Estimated by a model fitted to DFT

Crystal, Functional, Remark, Result
film of tetragonal Ti5Si4(001) on tetragonal Mo2N(001), estimated r2SCAN+rVV10, -, interface separation energy 3.76 J m-2
film of cubic Fe3Al(110) on cubic Ti3AlN(110), estimated r2SCAN+rVV10, -, interface separation energy 4.08 J m-2
film of cubic YAg(100) on cubic PbTe(100), estimated r2SCAN+rVV10, this method failed a lab check: work of separation, interface separation energy 1.96 J m-2
Cu3Au(111) on HfO2(110) (polar orthorhombic hafnia structure), estimated r2SCAN+rVV10, this method failed a lab check: a work of adhesion's change between two substrates, work of interfacial separation per unit area 1.32 J m-2
film of orthorhombic ScSi(010) on hexagonal BeO(10-10), estimated r2SCAN+rVV10, this method failed a lab check: work of separation, interface separation energy 0.84 J m-2
film of hexagonal Tc(0001) on cubic Li2Se(111), estimated r2SCAN+rVV10, this method failed a lab check: work of separation, interface separation energy 0.95 J m-2
film of hexagonal Cr2AlC(0001) on cubic Co2FeAl(100), estimated r2SCAN+rVV10, -, interface separation energy 5.16 J m-2
Hf(0001) deposited on ZnF2(100), estimated r2SCAN+rVV10, "this method has passed no lab check, and failed one on pairs that react", work of interfacial separation per unit area 2.91 J m-2
film of cubic Nb3Au(100) on orthorhombic NbB(010), estimated r2SCAN+rVV10, -, interface separation energy 4.76 J m-2
Pm-3m NdB6(111) on P-6m2 MoC(10-10), estimated r2SCAN+rVV10, -, interface separation energy 3.07 J m-2
Pm-3m TbHg(111) on F-43m InSb(111)A, estimated r2SCAN+rVV10, this method failed a lab check: work of separation, interface separation energy 2.04 J m-2
film of cubic Rb2PbCl6(100) on cubic BN(100), estimated r2SCAN+rVV10, -, interface separation energy 0.54 J m-2
P-3m1 SiTe2(01-11) on P-3m1 ZrS2(0001), estimated r2SCAN+rVV10, this method failed a lab check: work of separation, interface separation energy 0.2 J m-2
film of cubic LiBr(110) on orthorhombic AlGaN2(100) [wurtzite (11-20)], estimated r2SCAN+rVV10, -, interface separation energy 0.76 J m-2
P-3m1 TiS2(0001) on P63/mmc K3Bi(0001), estimated r2SCAN+rVV10, -, interface separation energy 0.86 J m-2
film of hexagonal PtSb(10-10) on cubic TiC(100), estimated r2SCAN+rVV10, -, interface separation energy 0.9 J m-2
Rh(001) deposited on TaB(111), estimated r2SCAN+rVV10, "this method has passed no lab check, and failed one on pairs that react", work of interfacial separation per unit area 5.81 J m-2
film of cubic FeNi3(100) on cubic YSb(100), estimated r2SCAN+rVV10, -, interface separation energy 2.43 J m-2
Pnma TiSi(110) on I41md TaAs(103), estimated r2SCAN+rVV10, -, interface separation energy 2.33 J m-2
film of tetragonal V8N(100) on orthorhombic SrZrO3(010), estimated r2SCAN+rVV10, this method failed a lab check: work of separation, interface separation energy 2.37 J m-2
Fm-3m LaMg3(100) on C2/m Ta2Te3(20-1), estimated r2SCAN+rVV10, -, interface separation energy 1.28 J m-2
W(110) deposited on HfN(001), estimated r2SCAN+rVV10, "this method has passed no lab check, and failed one on pairs that react", work of interfacial separation per unit area 3.83 J m-2
Li(110) deposited on Al-terminated Ti3AlC2(0001), estimated r2SCAN+rVV10, "this method has passed no lab check, and failed one on pairs that react", work of interfacial separation per unit area 1.73 J m-2
film of tetragonal Cu2HgGeS4(001) on tetragonal Ba2CaWO6(110), estimated r2SCAN+rVV10, -, interface separation energy 0.87 J m-2
Y(0001) deposited on VN(001), estimated r2SCAN+rVV10, "this method has passed no lab check, and failed one on pairs that react", work of interfacial separation per unit area 2.4 J m-2
film of rhombohedral Y2C(10-14) on hexagonal SrAg5(10-10), estimated r2SCAN+rVV10, -, interface separation energy 1.91 J m-2
film of hexagonal V2AlC(0001) on cubic NbO(100), estimated r2SCAN+rVV10, -, interface separation energy 4.36 J m-2
P63/mmc NiAs(10-10) on Pnma SrCaSn(100), estimated r2SCAN+rVV10, this method failed a lab check: work of separation, interface separation energy 1.61 J m-2
Fm-3m LuS(100) on P42/mnm TiO2(100), estimated r2SCAN+rVV10, this method failed a lab check: work of separation, interface separation energy 1.61 J m-2
Fm-3m ZrN(100) on I41/amd Zr9S2(001), estimated r2SCAN+rVV10, -, interface separation energy 2.65 J m-2
film of cubic CuBr(110) on tetragonal CaHI(001), estimated r2SCAN+rVV10, -, interface separation energy 0.18 J m-2
film of tetragonal W2B(101) on orthorhombic ZrGe2(010), estimated r2SCAN+rVV10, -, interface separation energy 4.32 J m-2